Estimates for ideal, clean interfaces

At the surrogate r2SCAN+rVV10 level, Pm-3m HoTl(110) on Pnma TcP3(100) (remark: this method failed a lab check: work of separation) shows a work of separation of 2.25 J/m^2. According to surrogate r2SCAN+rVV10, the tetragonal NbIr(101)/cubic Ni3Ge(111) interface has a work of separation of 4.3 J/m^2. At the surrogate r2SCAN+rVV10 level, the hexagonal Ru2B3(10-11)/hexagonal AlB2(0001) interface shows a work of separation of 4.03 J/m^2. At the surrogate r2SCAN+rVV10 level, Pm-3m YZn(110) on F-43m InP(100) (remark: this method failed a lab check: work of separation) shows a work of separation of 2.54 J/m^2. According to surrogate r2SCAN+rVV10, P4/nmm ZrSiSe(001) on P6/mmm NbB2(11-20) has a work of separation of 0.76 J/m^2. According to surrogate r2SCAN+rVV10, I4/mmm WSi2(110) on R-3m KTbS2(0001) (remark: this method failed a lab check: work of separation) has a work of separation of 0.34 J/m^2. At the surrogate r2SCAN+rVV10 level, the cubic Pt(110)/cubic YZn(111) interface shows a work of separation of 5.46 J/m^2. At the surrogate r2SCAN+rVV10 level, the orthorhombic CaSnO3(001)/trigonal Si3N4(10-10) interface shows a work of separation of 3.03 J/m^2. According to surrogate r2SCAN+rVV10, the cubic YB6(111)/cubic YZn(110) interface has a work of separation of 2.35 J/m^2. At the surrogate r2SCAN+rVV10 level, the cubic MgCu2(111)/orthorhombic Si2N2O(010) interface (remark: this method failed a lab check: work of separation) shows a work of separation of 2.83 J/m^2. At the surrogate r2SCAN+rVV10 level, the cubic Cu3Au(111)/orthorhombic Sr2Si(010) interface (remark: this method failed a lab check: work of separation) shows a work of separation of 2.01 J/m^2. At the surrogate r2SCAN+rVV10 level, the cubic V(100)/cubic RbF(100) interface (remark: this method failed a lab check: work of separation) shows a work of separation of 0.5 J/m^2. At the surrogate r2SCAN+rVV10 level, the cubic Ag2O(110)/rhombohedral AlF3(10-14) interface shows a work of separation of 0.81 J/m^2. According to surrogate r2SCAN+rVV10, the orthorhombic Pd3S(111)/tetragonal NbAs(001) interface has a work of separation of 3.71 J/m^2. At the surrogate r2SCAN+rVV10 level, the trigonal HfTe2(0001)/hexagonal WSe2(0001) interface (remark: this method failed a lab check: work of separation) shows a work of separation of 0.3 J/m^2. According to surrogate r2SCAN+rVV10, the CuAl2-type Ni2B(101)/Bi(0001) interface (remark: this method has passed no lab check, and failed one on pairs that react) has a work of separation of 1.89 J/m^2.